Crystal	Functional	Electron barrier height [eV]
Ru(0001) on YAlO3(001)	ML-r2SCAN+rVV10 with HSE06 band edges	3.54
Mo(110) on LaScO3(100) (orthorhombic perovskite structure)	ML-r2SCAN+rVV10 with HSE06 band edges	1.66
Sr(111) on HfGeO4(001) (scheelite structure)	ML-r2SCAN+rVV10 with HSE06 band edges	1.38
Sn(100) on LaOBr(001)	ML-r2SCAN+rVV10 with HSE06 band edges	1.50
Zn(0001) on C(111) (diamond structure)	ML-r2SCAN+rVV10 with HSE06 band edges	3.74
Rh(111) on MgTiO3(10−14)	ML-r2SCAN+rVV10 with HSE06 band edges	1.54
Ta(110) on Ta3N5(011)	ML-r2SCAN+rVV10 with HSE06 band edges	0.20
CuZn(110) on TiO2-terminated SrTiO3(001)	ML-r2SCAN+rVV10 with HSE06 band edges	0.30
Ni(001) on LiGaO2(100)	ML-r2SCAN+rVV10 with HSE06 band edges	1.76
Hf(0001) on LiAlO2(100)	ML-r2SCAN+rVV10 with HSE06 band edges	1.78
Cu3Au(111) on Y2Si2O7(110)	ML-r2SCAN+rVV10 with HSE06 band edges	2.74
Os(0001) on TiO2-terminated SrTiO3(001)	ML-r2SCAN+rVV10 with HSE06 band edges	0.44
Pd(111) on SnO(001)	ML-r2SCAN+rVV10 with HSE06 band edges	-0.07
CuPd(110) on rutile-structured GeO2(100)	ML-r2SCAN+rVV10 with HSE06 band edges	-0.14
Pb(001) on SrHfO3(001) (orthorhombic perovskite structure)	ML-r2SCAN+rVV10 with HSE06 band edges	2.09
Sc(0001) on LaAlO3(11−20) (rhombohedral perovskite structure)	ML-r2SCAN+rVV10 with HSE06 band edges	0.84